Surrogate-model predictions

When Lu on the Hf site next to Se in place of one O atom in monoclinic HfO2 is calculated with ML-predicted HSE06, the binding energy (attraction positive) for Lu_Hf(-1) + Se_O(+2) → Lu_Hf–Se_O(+1) is 0.78 eV.